# Machine-learning estimates

an ML model of an optimally tuned hybrid with spin-orbit coupling gives Ba3Na2SrAs2I4 [Pmmn] an estimated bandgap of 2.28 eV. ML-r2SCAN gives Ag2PdO3 [R32] an E_form of -0.30 eV per atom.